These calculated values have been blurred a little, so none is exact

Si-I, tin on a lattice site complexed with gold on a lattice site | approximate HSE06 hybrid DFT (remark: at or just beyond a band edge in HSE06) | transition level above valence band (+2/+1): -0.04 eV